Machine-learning estimates, not calculations

When S on O's site next to Y on Zr's site in HfZrO4 [Pc] (an ordered alloy) is calculated with ML-estimated HSE06 (remark: shallow levels aren't counted), the trap level E$_{t}$ − E$_{v}$ (3+/+) is 1.7 eV.

When the Sb–N complex (Sb$_\text{Sn}$–N$_\text{i}$) in rutile SnO$_{2}$ [P4$_{2}$/mnm] is calculated with estimated HSE06 (remark: shallow levels aren't counted), the trap level E$_{t}$ − E$_{v}$ (4+/3+) is 0.27 eV.

When the Ag–Ti complex (Ag$_\text{Ga}$–Ti$_\text{Ga}$) in monoclinic Ga$_{2}$O$_{3}$ is calculated with estimated HSE06 (remark: shallow levels aren't counted), the trap level E$_{t}$ − E$_{v}$ (+/0) is 1.12 eV.

When Li on Si's site next to Zn on Si's site in beta-Si3N4 [P63/m] is calculated with estimated HSE06 (remark: shallow levels aren't counted), the trap level E$_{t}$ − E$_{v}$ (3-/4-) is 2.83 eV.